Approximate values: calculated results with some random noise added.

This section concerns Ga for Si in the film (site 7, with 7 Ti and 3 Si as neighbours) at a contact of amorphous Ti0.50Si0.50 on Si, sample 6, whose electron injection barrier shift in approximate r2SCAN (VASP, unrelaxed, k points: 4) is 0.03 eV.
In this work, the E$_{m}$ in the (0 0 1) plane for B migration by the interstitial mechanism in WS2 (P63/mmc, bulk 2H, charge -1) at the approximate DFT-r2SCAN level is about 1.32 eV.
For La$_{Al}$-Zn$_{Al}$ in corundum (alumina), the approximate DFT-HSE06 binding energy E$_{b}$ (energy cost of separating the pair) for neutral defects is 1.1 eV.
With approximate DFT-r2SCAN, the binding energy E$_{b}$ (energy cost of separating the pair) for C$_{O}^{0}$ + N$_{O}^{-}$ → (C$_{O}$–N$_{O}$)$^{-}$ for C on O's site next to N on O's site in beta-Ga2O3 (C2/m) is about 1.8 eV.
Checked the approximate r2SCAN (VASP, relaxed) ΔE$_{seg}$ (bulk reference) for the carbon dopant replacing silicon at site 4 of atomic plane 3 (coordinated by 4 Si) at the interface between silicon and amorphous Ti$_{0.50}$Si$_{0.50}$, sample 14 and got about -0.32 eV.
Entry for P on Si's site next to Ti on Hf's site in HfSiO4 (I41/amd): approximate DFT-HSE06 binding energy E$_{b}$ (energy cost of separating the pair) for neutral defects = about 3.10 eV.
In approximate r2SCAN+rVV10 with HSE06 band edges, the p-type Schottky barrier associated with the CsCl-type PrCd(100)/tetragonal HfO$_{2}$(001) contact (remark: this method failed a lab check: a barrier's change between two metals on one substrate; 4f levels left out) is about 4.76 eV.
Within the approximate DFT-r2SCAN approximation, the highest solute-jump saddle-point energy E$_{sp}$ for vacancy-assisted diffusion of substitutional Sn on Pt sites in platinum takes the value 0.86 eV.
The table lists the approximate DFT-r2SCAN E$_{m}$ in the (0 0 1) plane for vacancy-assisted diffusion of substitutional Ca on Ga sites in gallium nitride (q=-4) (remark: The guest and the vacancy have formal charges of one sign, so they may repel, and be kept together only by the definition) as about 2.60 eV.
For Al$_{Hf}$-Li$_{i}$ in monoclinic hafnium oxide, the (+/0) donor level above the valence band expected from approximate PBE0 is about 0.92 eV.
Next is a Cu(001)/Sc$_{2}$Si$_{2}$O$_{7}$(110) stack, where approximate r2SCAN+rVV10 with HSE06 band edges puts the n-type Schottky barrier at about 2.19 eV.
